| Formula | Symmetry | Theory | Remark | Result |
|---|---|---|---|---|
| PtS₃ bilayer | - | ML-r2SCAN+rVV10 | this method failed a lab check | work of separation 0.327 J/m² |
| CoZnAg₂F₆ | P2₁/c, no. 14 | ML-HSE06 | - | electronic permittivity 2.74 |
| monolayer MoSSe (S side down) on Cd(0001) | - | ML-r2SCAN+rVV10 | - | unrelaxed work of separation 0.51 J/m² |
| HgZn3Te4 | Pmc21 | an ML model of an optimally tuned hybrid with spin-orbit coupling | - | predicted band gap 1.65 eV |
| CsSrN₃H₆ | P4/mnc, no. 128 | ML-r²SCAN | - | hole mass 2.26 m_e |
| Ag₂O₅Se | C2/m, no. 12 | ML-r²SCAN | - | predicted band gap 0.07 eV |
| Ga₉₁Mo₉ metallic glass (at.%, 2.567 g/cc) | - | ML-r2SCAN+rVV10 | a learned potential made the glass | Young's modulus 106 GPa |
| CsTa₂As₅O₁₈ | P1̄, no. 2 | ML-r²SCAN | - | electron effective mass 1.50 m_e |